ML-r²SCAN+rVV10 predicts that Pa$\bar{3}$ PtAs$_2$(100) grown on P$\bar{1}$ HfZrO$_4$(001) [baddeleyite (001)] (remark: this method failed a lab check) has a work of separation of 0.9 J/m². ML-r²SCAN+rVV10 predicts that Fm-3m Cu(111) on Pmmn TaNi3(100) (remark: this method failed a lab check) has a work of separation of 4.1 J/m². ML-r²SCAN+rVV10 gives P$\bar{6}$m2 MoP(10$\bar{1}$0) grown on P6$_3$/mmc MoSe$_2$(0001), fit 2 (remark: this method failed a lab check) a work of separation of 0.4 J/m². ML-r²SCAN+rVV10 gives Pm$\bar{3}$m VIr$_3$(110) grown on Pnma GeS(100) (remark: this method failed a lab check) a work of separation of 2.8 J/m². ML-r²SCAN+rVV10 predicts that P-421m BaSe3(100) on Fm-3m Rb2O(111) (remark: this method failed a lab check) has a work of separation of 0.4 J/m². ML-r²SCAN+rVV10 gives Cmce Ga(001) grown on Fm$\bar{3}$m NaBr(100) (remark: this method failed a lab check) a work of separation of 0.3 J/m². ML-r²SCAN+rVV10 gives P6$_3$/mmc Mo$_2$GaC(10$\bar{1}$0) grown on Fd$\bar{3}$m Bi$_2$Ru$_2$O$_7$(100) (remark: this method failed a lab check) a work of separation of 1.8 J/m². ML-r²SCAN+rVV10 gives Cmcm ZrSi2(021) on Fm-3m Cu(100), fit 2 (remark: this method failed a lab check) a work of separation of 2.9 J/m².